Estimates, from a fitted model

Columns: ML-estimated high-frequency permittivity; ML-estimated incompressibility [gigapascals]; ML-estimated band-gap energy [eV]; ML-estimated Debye temperature Θ_D [kelvin]
Rb11Ca2Br15, 2.49, 14.8, 6.27, 143
Bi2CoMnO6, 6.8, 111, 1.29, 313
GaNdO4Sr, 4.04, 139, 4.80, 460
Sn0.52TePb0.48, 40.0, 40.2, 0.07, 184
Al0.28In0.04Ga0.68N0.96P0.04, 4.96, 189, 3.55, 651
Cu0.04Ni0.96F2, 2.25, 113, 5.45, 452
La2NiSe4, 10.1, 65, 0.91, 239
KGa2F7, 2.00, 57, 8.42, 405
InB2N3, 4.97, 201, 3.40, 708
Ba0.64K0.36Cd2As2, 11.9, 43.1, 0.54, 214
Ag2Al10Li6O19, 2.77, 114, 5.23, 582
La2CoRhO6, 6.7, 155, 0.27, 343
Pb1.83Mg0.2Nb1.8O6.39, 5.7, 89, 3.48, 305
SnS0.92O0.08, 12.5, 33.6, 1.15, 221
BaSmSbS4 (I4/mmm), 7.0, 42.9, 2.05, 234
HfSi2PH6I3, 4.54, 12.7, 2.44, 158